Rough figures, taken from calculations and perturbed at random.

With the approximate DFT-HSE06 functional, the interfacial segregation energy relative to bulk GaN for interstitial Cu at the In0.25Ga0.75N/GaN(0001) interface (incorporated dose: 2.85x10^14 at/cm2) works out to -0.44 eV.
Checked the approximate DFT-r2SCAN energy difference ΔE for Ge-site substitution in bulk-like Ge, measured from the main interface site for the GaAs/Ge(110) heterojunction with Be replacing an interfacial Ge atom (incorporated dose: 1.46x10^14 at/cm2) and got 0.16 eV.
The metastable (+/2+) thermodynamic transition level above the valence band edge obtained with approximate DFT-r2SCAN for a complex of a nitrogen-on-oxygen substitution and a sulfur-on-oxygen substitution in monoclinic Ga2O3 is 0.31 eV.
If approximate r2SCAN (Ansatz, on a learned potential's structure, coarse mesh) is used for the Σ11(113) boundary of rhodium with C solute in interstice 1, the resulting grain boundary segregation energy per defect is -0.33 eV.
Applied to tetragonal AgAlTe2(101) covered by cubic MgCu2(110) (remark: this method failed a lab check: a barrier's change between two metals on one substrate), approximate r2SCAN+rVV10 with HSE06 band edges gives the p-type Schottky barrier height as 0.74 eV.
